We used a machine-learned model to estimate what the named method would give for every value below; these are not calculations or measurements. Some random noise has been added.

The dopant segregation energy that ML-r2SCAN meta-GGA assigns to the Sc_i defect at the buried interface of V5Si3-covered Ge(100) (remark: an idealized interface) is -2.8 eV.
ML-r2SCAN meta-GGA best-site segregation energy (interface minus semiconductor interior) for interstitial Cu in the interfacial region of SrSi/Si(110) (remark: an idealized interface): -1.5 eV.
Based on ML-r2SCAN meta-GGA, the segregation energy (minimum dopant energy over interface sites minus its energy within the semiconductor) for the Lu5Si3 (relaxed from COD 7222809)/Ge(100) heterointerface hosting Bi on a host lattice site (remark: an idealized interface) is estimated at -1.4 eV.
With ML-r2SCAN meta-GGA, the interface segregation energy for interstitial Hf at the boundary between Si(100) and a film of PdGe (remark: an idealized interface) is about -2.6 eV.
If you need the bulk-to-interface transfer energy (dopant energy at the best interface site minus that in the semiconductor) for Sn on the Si sublattice at the junction of LaGe (relaxed from COD 7222537) and Si(111) (remark: an idealized interface), ML-r2SCAN meta-GGA gives -0.6 eV.
Checked the ML-r2SCAN meta-GGA interface segregation energy (referenced to the dopant inside the semiconductor, negative if the best interface site attracts it) for the Pt interstitial at the a-Ta0.7Ga0.3O2.2/Si(100) interface (remark: an idealized interface; a learned potential made the glass) and got about -1.8 eV.
Note that the ML-r2SCAN meta-GGA bulk-to-interface transfer energy (dopant energy at the best interface site minus that in the semiconductor) for a substitutional B atom located at the Si(110)/FeCo2Si boundary (remark: an idealized interface) is -0.3 eV.
Note that the ML-r2SCAN meta-GGA interfacial dopant segregation energy for interstitial Pt at the junction of YZn (relaxed from COD 1541248) and Si(110) (remark: an idealized interface) is -2.6 eV.
In this work, the segregation energy for one Pd atom in an interstitial position at the Ge(100) face beneath a layer of RhSi (remark: an idealized interface) at the ML-r2SCAN meta-GGA level is -1.6 eV.
Checked the ML-r2SCAN meta-GGA interface segregation energy (lowest-energy interface site minus semiconductor bulk site) for Sb on the Si sublattice at the SiGe(110) face beneath a layer of Ti (hcp) (remark: an idealized interface) and got -1.3 eV.
Estimated segregation energy (negative when the best interface site is more stable than a site inside the semiconductor) for the C interstitial at the interface of Si(100) with an overlayer of LaGe (remark: an idealized interface) (ML-r2SCAN meta-GGA): -3.6 eV.
For Se occupying one Si site at the a-Al2Hf2O7/Si(100) interface (remark: an idealized interface; a learned potential made the glass), ML-r2SCAN meta-GGA gives the segregation energy as about -0.6 eV.
Within ML-r2SCAN meta-GGA, the best-site segregation energy (interface minus semiconductor interior) for an extra Au atom between lattice sites at the boundary between Si(111) and a film of Gd5Si3 (remark: an idealized interface) comes to -3.7 eV.
For the HfC (rock salt)/SiGe(100) interface with vanadium at an interstitial site (remark: an idealized interface), ML-r2SCAN meta-GGA gives the dopant segregation energy as -1.8 eV.
